an ML model of a dielectric-dependent hybrid+SOC predicts that the SrxCa1−xSnO3 (x = 0.5)–NaTaxSb1−xO3 (x = 0.25) heterointerface, strained to Sr0.5Ca0.5SnO3 (001) (remark: this method failed a lab check) has a valence band offset of Sr0.5Ca0.5SnO3 with respect to NaTa0.25Sb0.75O3 of -0.1 eV.
an ML model of a dielectric-dependent hybrid+SOC predicts that the K0.5Na0.5Nb0.5Sb0.5O3–KTaxNb1−xO3 (x = 0.75) heterointerface, strained to SrGeO3 (001) (remark: this method failed a lab check) has a valence band offset of K0.5Na0.5Nb0.5Sb0.5O3 with respect to KTa0.75Nb0.25O3 of -0.3 eV.
an ML model of a dielectric-dependent hybrid+SOC gives SrHfO3/KTa0.75Nb0.25O3 on SrZrO3(001) (remark: this method failed a lab check) a valence band offset of SrHfO3 with respect to KTa0.75Nb0.25O3 of -0.6 eV.
an ML model of a dielectric-dependent hybrid+SOC predicts that the PbTixGe1−xO3 (x = 0.5)–AgNbO3 heterointerface, strained to LSAT (001) (remark: this method failed a lab check) has a valence band offset of PbTi0.5Ge0.5O3 with respect to AgNbO3 of 0.0 eV.
an ML model of a dielectric-dependent hybrid+SOC gives the BaSnO3–SrHfO3 heterointerface, strained to K0.5Ag0.5NbO3 (001) (remark: this method failed a lab check) a valence band offset of BaSnO3 with respect to SrHfO3 of -0.2 eV.
an ML model of a dielectric-dependent hybrid+SOC gives La0.5Bi0.5LuO3/SrZrO3 on Ba0.5Sr0.5TiO3(001) (remark: this method failed a lab check) a valence band offset of La0.5Bi0.5LuO3 with respect to SrZrO3 of 1.5 eV.
an ML model of a dielectric-dependent hybrid+SOC predicts that the SrZrxTi1−xO3 (x = 0.25)–NaNbO3 heterointerface, strained to LaAlO3 (001) (remark: this method failed a lab check) has a valence band offset of SrZr0.25Ti0.75O3 with respect to NaNbO3 of 0.2 eV.
an ML model of a dielectric-dependent hybrid+SOC predicts that the β-(InxGa1−x)2O3 (x = 0.25)–β-AlxIn1−xGaO3 (x = 0.75) heterointerface, strained to β-Ga2O3 (010) (remark: this method failed a lab check) has a valence band offset of β-In0.5Ga1.5O3 with respect to β-Al0.75In0.25GaO3 of 0.0 eV.
an ML model of a dielectric-dependent hybrid+SOC predicts that the Ba0.5Sr0.5Sn0.25Ge0.75O3–BaxCa1−xSnO3 (x = 0.5) heterointerface, strained to Sr0.5Pb0.5TiO3 (001) (remark: this method failed a lab check) has a valence band offset of Ba0.5Sr0.5Sn0.25Ge0.75O3 with respect to Ba0.5Ca0.5SnO3 of 0.8 eV.
an ML model of a dielectric-dependent hybrid+SOC gives β-Al0.5In0.25Ga1.25O3/β-Al0.5In0.5GaO3 on β-Al0.5In0.5GaO3(−201) (remark: this method failed a lab check) a valence band offset of β-Al0.5In0.25Ga1.25O3 with respect to β-Al0.5In0.5GaO3 of -0.2 eV.
an ML model of a dielectric-dependent hybrid+SOC gives the BaxSr1−xTiO3 (x = 0.5)–AgTaO3 heterointerface, strained to GdScO3 (001) (remark: this method failed a lab check) a valence band offset of Ba0.5Sr0.5TiO3 with respect to AgTaO3 of -0.2 eV.
an ML model of a dielectric-dependent hybrid+SOC gives the KxAg1−xNbO3 (x = 0.5)–LaxY1−xLuO3 (x = 0.5) heterointerface, strained to SrHf0.25Ti0.75O3 (001) (remark: this method failed a lab check) a valence band offset of K0.5Ag0.5NbO3 with respect to La0.5Y0.5LuO3 of -0.1 eV.
an ML model of a dielectric-dependent hybrid+SOC predicts that the β-(AlxGa1−x)2O3 (x = 0.625)–β-Ga2O3 heterointerface, strained to β-Al0.25Ga1.75O3 (−201) (remark: this method failed a lab check) has a valence band offset of β-Al1.25Ga0.75O3 with respect to β-Ga2O3 of -0.3 eV.
an ML model of a dielectric-dependent hybrid+SOC gives the β-(AlxGa1−x)2O3 (x = 0.625)–β-Al0.5In0.25Ga1.25O3 heterointerface, strained to β-Al1.25In0.5Lu0.25O3 (−201) (remark: this method failed a lab check) a valence band offset of β-Al1.25Ga0.75O3 with respect to β-Al0.5In0.25Ga1.25O3 of -0.4 eV.
an ML model of a dielectric-dependent hybrid+SOC gives the SrSnxGe1−xO3 (x = 0.75)–BaxSr1−xTiO3 (x = 0.5) heterointerface, strained to SrGeO3 (001) (remark: this method failed a lab check) a valence band offset of SrSn0.75Ge0.25O3 with respect to Ba0.5Sr0.5TiO3 of -0.8 eV.
an ML model of a dielectric-dependent hybrid+SOC predicts that the KxAg1−xTaO3 (x = 0.5)–SrHfO3 heterointerface, strained to SrSnO3 (001) (remark: this method failed a lab check) has a valence band offset of K0.5Ag0.5TaO3 with respect to SrHfO3 of 0.6 eV.